Within ML-DFT (r2SCAN), tetragonal CrMn2ZnN (#123) is found to have a minimum plasma energy ħω_p of 2.34 eV.

triclinic Au12Ge3Si (#2) was studied in ML-DFT (r2SCAN), where its minimum plasma energy ħω_p equals 4.48 eV.

triclinic Li6Au2Zn (#2) was studied in ML-DFT (r2SCAN), where its minimum plasma energy ħω_p equals 4.54 eV.

tetragonal HfGa2Al (#119) was studied in ML-DFT (r2SCAN), where its minimum plasma energy ħω_p equals 4.93 eV.

monoclinic Ta3Ru7 (#12) was studied in ML-DFT (r2SCAN), where its minimum plasma energy ħω_p equals 3.88 eV.

orthorhombic Al2Ga2Ru3Pt (#26) was studied in ML-DFT (r2SCAN), where its minimum plasma energy ħω_p equals 3.02 eV.

hexagonal V4N2SbS (#187) was studied in ML-DFT (r2SCAN), where its minimum plasma energy ħω_p equals 1.82 eV.

Within ML-DFT (r2SCAN), tetragonal La2Cu2AsO2S (#99) is found to have a minimum plasma energy ħω_p of 0.31 eV.